A fitted model's guesses for known or invented materials (not first-principles results)

At the ML-r2SCAN shifted to the HSE06 gap level, MgZn3Te4 in P-4m2 shows a birefringence at long wavelengths of 0.005.

At the ML-r2SCAN+rVV10 shifted to the HSE06 gap level, EuGa2Se2S2 in No. 66 shows a birefringence at long wavelengths of 0.15.

At the ML-r2SCAN+rVV10 shifted to the HSE06 gap level, Tl3AsSe4 in No. 62 shows a birefringence at long wavelengths of 0.09.

According to ML-r2SCAN+U shifted to the HSE06 gap, barium manganese fluoride (BaMnF4) in No. 88 has a birefringence at long wavelengths of 0.004.

According to ML-r2SCAN+rVV10 shifted to the HSE06 gap, Rb2Na2SeS in No. 99 has a birefringence at long wavelengths of 0.012.

At the ML-r2SCAN+rVV10 shifted to the HSE06 gap level, Rb2Na2Cu2Se6 in No. 2 shows a birefringence at long wavelengths of 1.2.

At the ML-r2SCAN+rVV10 shifted to the HSE06 gap level, BaCa2As2 in No. 164 shows a birefringence at long wavelengths of 0.04.

At the ML-r2SCAN+rVV10 shifted to the HSE06 gap level, Ca2Tl2TeSeBr2 in P-3m1 shows a birefringence at long wavelengths of 0.05.